Estimated by a model fitted to DFT

hexagonal Sm(0001)/rhombohedral KPrO2(10-14) stack by ML-estimated r2SCAN+rVV10 (remark: this method failed a lab check: work of separation) -> interfacial work of separation 0.7 J m⁻²
orthorhombic Y3TaO7(100)/cubic InAs(110) stack by ML-estimated r2SCAN+rVV10 -> interfacial work of separation 0.7 J m⁻²